Calculated results with some random noise added

| Compound | Symmetry | System | Method | Remark | Result |
|---|---|---|---|---|---|
| wurtzite AlN | P63mc | first-neighbour pair formed by the V_N defect and a single S atom replacing N | approximate HSE06 | - | ε(+3/+2) − E_V -0.4 eV |
| crystalline InGaZnO4, with Ga and Zn ordered in rows | - | Si on the Ga site paired with a Si atom occupying a Ga site | approximate HSE06 | - | energy released by the reaction Si_Ga(+1) + Si_Ga(+1) → Si_Ga–Si_Ga(+2) 0.05 eV |
| 4H-SiC | - | B on the Si site paired with O in place of one C atom | approximate HSE06 | - | location of ε(+1/0) above the valence band edge 2.9 eV |
| monoclinic HfO2 | - | Lu on Hf's site next to Zr on Hf's site | approximate HSE06 | - | transition level for 0/-1 relative to the VBM 0 eV |
| Si-I | - | Te_Si-V_Si complex | approximate HSE06 | - | transition level above valence band (0/-1) 1.08 eV |
| sapphire (Al2O3) | - | Mg_Al-Cu_i complex | approximate HSE06 | Mg_Al–Cu_i can rearrange into a lower defect | binding energy for E_F pinned at mid-gap 0.55 eV |
| argutite (GeO2) | - | Si replacing a Ge atom next to a missing Ge atom | approximate HSE06 | Si_Ge–v_Ge(-4) may not be converged; Si_Ge–v_Ge can rearrange into a lower defect; v_Ge(-4) may not be converged; v_Ge can rearrange into a lower defect | binding energy of the complex formed via Si_Ge(0) + v_Ge(-4) → Si_Ge–v_Ge(-4) 0.74 eV |
| alpha-quartz SiO2 | - | nearest-neighbor pair of S substituting for O and a Mg atom occupying a Si site | approximate HSE06 | - | transition level below conduction band (+2/0) 5.35 eV |
| HfO₄Si | I4₁/amd, no. 141 | vanadium interstitial migration, zircon-type, doubly positive, unpaired electrons: 3 | approximate r2SCAN | - | E_mig along [0 0 1] 0.88 eV |
| monoclinic ZrO2 | - | Ti interstitial in charge state +2 | approximate HSE06 | If the spin changes on the way, to 2 unpaired electrons, the barrier in HSE06 could be as low as 2.35 eV | migration energy (along [1 0 1]) 2.49 eV |
| Hf0.5Zr0.5O2 in hafnia's polar orthorhombic form, with Hf and Zr in alternate (001) planes | - | one H atom in an interstitial position with W substituting for Hf as its nearest neighbour | approximate HSE06 | - | pair binding energy for a Fermi level at mid-gap -0.38 eV |
| molybdenite (MoS2) | P63/mmc | single P atom replacing S next to substitutional Ti on the Mo site | approximate HSE06 | P_S–Ti_Mo(-3) may not be converged | pair binding energy at total charge -3 -1.13 eV |
| wurtzite GaN | P63mc | Mg_Ga-V_N pair | approximate HSE06 | - | binding energy evaluated at mid-gap 0.49 eV |
| cubic Sc2O3 | - | Zr on Sc's site | approximate HSE06 | - | +1/-1 level relative to the VBM 5.04 eV |
| bixbyite In2O3 | - | nearest-neighbour pair of Zr on the In sublattice and Sn at a site normally held by In | approximate HSE06 | - | stabilization energy of the pair in Sn_In(+1) + Zr_In(+1) → Sn_In–Zr_In(+2) -0.22 eV |
| zinc-blende SiGe | F-43m | As substituting for Si and the C_Si substitutional defect side by side, an ordered alloy | approximate HSE06 | C_Si(0) can rearrange into a lower defect | binding energy of the neutral pair 0.43 eV |
| rutile TiO2 | P42/mnm | single H interstitial and a single Mg atom replacing Ti side by side | approximate HSE06 | sensitive to the host's soft mode | pair binding energy for a Fermi level at mid-gap 0.17 eV |
| β-Si3N4 | - | C replacing a Si atom next to Hf substituting for Si | approximate HSE06 | some electrons of C_Si–Hf_Si(-4) may be the host's own; C_Si–Hf_Si(-4) may not be converged; some electrons of Hf_Si(-2) may be the host's own | charge-conserving binding energy for C_Si(-2) + Hf_Si(-2) → C_Si–Hf_Si(-4) 1.56 eV |
| β-Ga2O3 | - | C_O substitution next to substitutional Fe on the Ga sublattice | approximate HSE06 | - | complex binding energy for total charge 0 -0.57 eV |
| ZnS | F-43m | -2 state of O_int, zinc-blende | approximate HSE06 | - | kinetic barrier to long-range diffusion (in all three dimensions) 2.08 eV |
| hexagonal La2O3 | P-3m1 | O vacancy paired with interstitial H | approximate HSE06 | the atom fills the vacancy | +3/+1 thermodynamic level below the CBM 2.85 eV |
| diamond (C) | - | substitutional germanium on the carbon sublattice beside aluminum substituting for carbon | approximate HSE06 | - | ε(+1/0) above the valence band maximum 2.6 eV |
| zircon-type ZrSiO4 | - | Al on Si's site next to P on Si's site | approximate HSE06 | - | +1/0 charge-state transition energy above the VBM 0.7 eV |
| ZnO | P63mc | interstitial Pt diffusion, wurtzite, charge +1, unpaired electrons: 1 | approximate HSE06 | - | activation energy for migration (within the (0 0 1) plane) 0.49 eV |